Properties predicted by machine learning for materials that may not exist (not calculations):

ML-r²SCAN+rVV10 with HSE06 band edges gives a Re(0001) contact to BaCaF$_{4}$(010) [Cmc2$_{1}$] (remark: this method failed a lab check) an electron barrier of 2.59 eV. ML-r²SCAN+rVV10 with HSE06 band edges predicts that P63/mmc Ti2InN(0001) on P-4m2 AlGaAs2(100) [zincblende (110)] (remark: this method failed a lab check) has an electron barrier of 0.59 eV. ML-r²SCAN+rVV10 with HSE06 band edges predicts that a MoP(10$\bar{1}$1) contact to CaF$_{2}$(111) (remark: this method failed a lab check) has an electron barrier of 3.29 eV. ML-r²SCAN+rVV10 with HSE06 band edges gives a LaRu$_{2}$(110) contact to CaY$_{2}$O$_{4}$(100) [C2/m] (remark: this method failed a lab check) an electron barrier of 1.22 eV. ML-r²SCAN+rVV10 with HSE06 band edges predicts that a TaO$_{2}$(100) contact to Ba$_{2}$NF(0001) (remark: this method failed a lab check) has an electron barrier of 1.15 eV. ML-r²SCAN+rVV10 with HSE06 band edges gives a Cr$_{3}$C$_{2}$(001) contact to monoclinic HfZrO$_{4}$(10$\bar{2}$) [ferroelectric hafnia (210)] (remark: this method failed a lab check) an electron barrier of 1.63 eV. ML-r²SCAN+rVV10 with HSE06 band edges predicts that a HoAs(100) contact to hexagonal GaN(0001)A, lattice match 2 (remark: this method failed a lab check; 4f levels left out) has an electron barrier of 0.98 eV. ML-r²SCAN+rVV10 with HSE06 band edges predicts that a Zn(0001) contact to t-HfO$_{2}$(100) (remark: this method failed a lab check) has an electron barrier of 2.21 eV.